1. Ni3Cu/amorphous SiO2 interface: ML-DFT-r2SCAN (remark: a learned potential made the glass; this method failed a lab check) eWF 4.27 eV
2. PtSi/BP(001) stack: ML-DFT-r2SCAN interfacial energy γ 0.87 J/m²
3. O6NbCu (I4/mmm, #139): ML-DFT-r2SCAN ħω_p 1.95 eV
4. KCa4(BO3)3 (Ama2, #40), Ba_K defect: ML-r2SCAN with HSE06 band edges (remark: further charges may be stable) transition level ε(0/−) measured from the VBM 5.81 eV
5. GaAs1−xPx (x = 0.0625)/AlxGa1−xAs (x = 0.125) heterojunction grown on InP(110): ML-HSE06 with spin–orbit coupling (remark: this method failed a lab check) conduction band offset Ec(Al0.125Ga0.875As) − Ec(GaAs0.9375P0.0625) 0.09 eV
6. Mg6AuIn3 (P21/m, #11): ML-DFT-r2SCAN ħω_p 5.63 eV
7. Ca2Hg(CO3)3 (C2): ML-DFT-r2SCAN optical dielectric constant calculated with r2SCAN 2.97
8. NaTi2IrS6 (R-3m), (01-12) surface: ML-r2SCAN+rVV10 surface energy γ 0.56 J/m²
9. Na2MnScS4 (P2/m): ML-DFT-r2SCAN B0 55 GPa
10. Ra9Zr7Nb6Zn3N4O35 (P-1): ML-DFT-HSE06 estimated band-gap energy 3.23 eV
11. Hf2Si/AlGaN2(10-10) stack: ML-r2SCAN with HSE06 band edges (remark: this method failed a lab check) Ec − EF at the interface 1.35 eV
12. C16H15BrO3S2 (P-1): ML-r2SCAN+rVV10 conduction-band effective mass 6.5 m0
13. K2Te (Fm-3m, #225), N_Te defect: ML-DD-RSH-CAM (remark: further charges may be stable) transition level ε(0/−) measured from the VBM 3.74 eV
14. LiPd3 (010) (Imm2, #44): an ML model of the study of adsorption in HSE06 (starting from r2SCAN's structures) energy of hydrogen adsorption with the Heyd–Scuseria–Ernzerhof (HSE06) functional -0.84 eV
15. amorphous SiO2/HfO2 with a mixed-oxide dipole layer (75% Ta, 25% La): ML-DFT-r2SCAN (remark: a learned potential made the glass; this method failed a lab check; the HfO2 is largely crystalline) threshold voltage shift ΔVth -0.264 V
16. La2AgSi3 (Imm2, #44): ML-DFT-r2SCAN ħω_p 3.12 eV
17. Pd9Au2Sb (P4/mmm, #123): ML-DFT-r2SCAN ħω_p 3.76 eV
18. YFe2Ge2 (I4/mmm, #139), V_Fe[0] defect, Fe-rich: ML-DFT-r2SCAN formation energy E_f 1.09 eV
19. SrxPb1−xZrO3 (x = 0.5)/PbHfxGe1−xO3 (x = 0.5) heterojunction grown on LaScO3(001): an ML model of a dielectric-dependent hybrid with spin–orbit coupling (remark: this method failed a lab check) conduction band offset Ec(PbHf0.5Ge0.5O3) − Ec(Sr0.5Pb0.5ZrO3) -1.19 eV
20. CaNb3O6 (Immm, #71): ML-r2SCAN+rVV10 E_f -2.88 eV per atom
21. Ir3Ti/amorphous HfSiO4 interface: ML-DFT-r2SCAN (remark: a learned potential made the glass; this method failed a lab check) eWF 4.71 eV
22. orthorhombic CaSnO3(010)/CaTe(100) interface: ML-r2SCAN+rVV10 (remark: this method failed a lab check) work of interfacial separation 1.42 J/m²
23. CoInHfO6 (P42nm, #102), at 300 K: ML-r2SCAN+U lattice thermal conductivity without isotope scattering 5.8 W/m·K
24. BaTe2(112)/CuBr(100) interface: ML-r2SCAN+rVV10 (remark: this method failed a lab check) work of interfacial separation 0.72 J/m²
25. Ca22Mg7Cd21Ga6Fe6 (P4/mmm, #123): ML-DFT-r2SCAN E_f -0.24 eV per atom
26. Ta4Nb2Ge2Te2PdS3 (P21/m, #11): ML-DFT-r2SCAN E_f -0.74 eV per atom
27. Ag3NiPt2As3 (P-62m, #189): ML-DFT-r2SCAN B0 130 GPa
28. InS2BrO8 (P-1): ML-r2SCANh ε∞ 2.76
29. C16H10N4O5 (C2/c, #15): ML-r2SCAN+rVV10 B0 15.4 GPa
30. Ba2CdNi14SbAu4 (110) (P4/mmm, #123): ML-RPBE RPBE adsorption energy of CH3 0.60 eV
31. Si-Ti-La-Al-O-N glass (cation ratio Si:Ti:La:Al = 71:13:11:5, N/(N+O) = 0.32): ML-DFT-r2SCAN (remark: a learned potential made the glass) formation energy -2.38 eV per atom
32. crystalline CaC/amorphous Al2O3 interface: ML-DFT-r2SCAN (remark: a learned potential made the glass) unrelaxed Wad 2.69 J/m²